Task: estimate the ML-r²SCAN+rVV10 result for AgMg(110) on LiGaO2(010) (β-NaFeO2 structure) (remark: this method failed a lab check).
Answer: Wad (capped at 2γ_metal) 1.43 J m⁻²

Task: estimate the ML-r²SCAN+rVV10 result for Os(0001) on a Sr₂TiO₄(001) substrate (remark: this method failed a lab check).
Answer: Wad (capped at 2γ_metal) 1.09 J m⁻²

Task: estimate the ML-r²SCAN+rVV10 result for Sr(111) on BaO-ended BaZrO3(001) (cubic perovskite structure) (remark: this method failed a lab check).
Answer: Wad (capped at 2γ_metal) 0.73 J m⁻²

Q: What does ML-r²SCAN+rVV10 give for Au(111) on a MgAl₂O₄(001) substrate (remark: this method failed a lab check)?
A: The Wad (capped at 2γ_metal) is 0.66 J m⁻².

Task: estimate the ML-r²SCAN+rVV10 result for Pb(001) on a Si-ended RuSi(111) substrate (remark: this method failed a lab check).
Answer: Wad (capped at 2γ_metal) 0.93 J m⁻²

Task: estimate the ML-r²SCAN+rVV10 result for Cu(001) on TiAl-ended Ti3AlC(001) (antiperovskite structure) (remark: this method failed a lab check).
Answer: Wad (capped at 2γ_metal) 3.20 J m⁻²

Q: What does ML-r²SCAN+rVV10 give for Mo(110) on Pt2Si(112) (ThH2 structure) (remark: this method failed a lab check)?
A: The Wad (capped at 2γ_metal) is 4.37 J m⁻².

Q: What does ML-r²SCAN+rVV10 give for Pt(111) on a Bi₂O₃(010) substrate (remark: this method failed a lab check)?
A: The Wad (capped at 2γ_metal) is 1.02 J m⁻².

Task: estimate the ML-r²SCAN+rVV10 result for Ca(001) on a NaTaO₃(120) substrate (remark: this method failed a lab check).
Answer: Wad (capped at 2γ_metal) 1.05 J m⁻²

Q: What does ML-r²SCAN+rVV10 give for Pt3Sn(111) on CaTiO3(001) (orthorhombic perovskite structure) (remark: this method failed a lab check)?
A: The Wad (capped at 2γ_metal) is 0.92 J m⁻².

Q: What does ML-r²SCAN+rVV10 give for Y(0001) on an YF₃(001) substrate (remark: this method failed a lab check)?
A: The Wad (capped at 2γ_metal) is 1.19 J m⁻².

Task: estimate the ML-r²SCAN+rVV10 result for Cu(001) on TiC(001) (rock salt structure) (remark: this method failed a lab check).
Answer: Wad (capped at 2γ_metal) 2.55 J m⁻²

Task: estimate the ML-r²SCAN+rVV10 result for Ag(111) on a VSi₂(0001) substrate (remark: this method failed a lab check).
Answer: Wad (capped at 2γ_metal) 2.13 J m⁻²

Task: estimate the ML-r²SCAN+rVV10 result for Fe(110) on Li-ended LiAlO2(101) (γ-LiAlO2 structure) (remark: this method failed a lab check).
Answer: Wad (capped at 2γ_metal) 0.96 J m⁻²

Q: What does ML-r²SCAN+rVV10 give for Na(110) on a C-ended W₂C(110) substrate (remark: this method failed a lab check)?
A: The Wad (capped at 2γ_metal) is 0.54 J m⁻².

Task: estimate the ML-r²SCAN+rVV10 result for RuAl(110) on a SrO-ended SrTiO₃(001) substrate (remark: this method failed a lab check).
Answer: Wad (capped at 2γ_metal) 0.96 J m⁻²